Estimates from a network trained on simulations for real and hypothetical materials (not calculations)

Compound	Method	Interfacial energy [J/m²]
ZrGe/ZnTe (110) metal-semiconductor junction	ML-r2SCAN meta-GGA	0.67
Pt2Sn3/InGaP2 (001) metal-semiconductor junction	ML-r2SCAN meta-GGA	0.76
Lu on BP(110)	ML-r2SCAN meta-GGA	-1.71
Ti2Pd3/α-Ga2O3 (0001) metal-semiconductor junction	ML-r2SCAN meta-GGA	-2.01
Ta2Se on 3C-SiC(110)	ML-r2SCAN meta-GGA	1.73
AuSn/diamond (001) metal-semiconductor junction	ML-r2SCAN meta-GGA	4.38
HfRu on CdZnTe2(001)	ML-r2SCAN meta-GGA	0.99
TaV2/CdTe (110) metal-semiconductor junction	ML-r2SCAN meta-GGA	0.74
RhAs/ZnSe (110) metal-semiconductor junction	ML-r2SCAN meta-GGA	1.08
PtBi/GaAs (110) metal-semiconductor junction	ML-r2SCAN meta-GGA	0.59
VB/AlGaN2 (000-1) metal-semiconductor junction	ML-r2SCAN meta-GGA	2.17
Zr3Au/AlSb (110) metal-semiconductor junction	ML-r2SCAN meta-GGA	0.21
Ni3Si/Ga2AsSb (001) metal-semiconductor junction	ML-r2SCAN meta-GGA	1.11
Ag3Sn/SiGe (001) metal-semiconductor junction	ML-r2SCAN meta-GGA	0.74
Yb/AlN (0001) metal-semiconductor junction	ML-r2SCAN meta-GGA	1.25
YNi3/CdTe (001) metal-semiconductor junction	ML-r2SCAN meta-GGA	-0.07
ZrIr2/Ga2AsSb (001) metal-semiconductor junction	ML-r2SCAN meta-GGA	0.74
PtGe/CdSe (0001) metal-semiconductor junction	ML-r2SCAN meta-GGA	0.85
ErAs on β-Ga2O3(-201)	ML-r2SCAN meta-GGA	-2.36
ZrOs2/AlN (000-1) metal-semiconductor junction	ML-r2SCAN meta-GGA	1.87
TaV2 on CdS(0001)	ML-r2SCAN meta-GGA	-0.38
Zr3In/ZnS (001) metal-semiconductor junction	ML-r2SCAN meta-GGA	-0.67
MoNi3/AlP (001) metal-semiconductor junction	ML-r2SCAN meta-GGA	0.75
LaZn4/AlN (10-10) metal-semiconductor junction	ML-r2SCAN meta-GGA	1.66
Sc5Sn3/ZnS (001) metal-semiconductor junction	ML-r2SCAN meta-GGA	-1.03
MoIr3/AlGaN2 (0001) metal-semiconductor junction	ML-r2SCAN meta-GGA	1.79
LaZn5/AlP (110) metal-semiconductor junction	ML-r2SCAN meta-GGA	0.55
NiP/6H-SiC (000-1) metal-semiconductor junction	ML-r2SCAN meta-GGA	1.57
YAg/ZnO (000-1) metal-semiconductor junction	ML-r2SCAN meta-GGA	-5.01
Ru2B3 on β-Ga2O3(100)	ML-r2SCAN meta-GGA	1.00
YIr2/3C-SiC (001) metal-semiconductor junction	ML-r2SCAN meta-GGA	1.48
ZrB2/CdSe (000-1) metal-semiconductor junction	ML-r2SCAN meta-GGA	0.65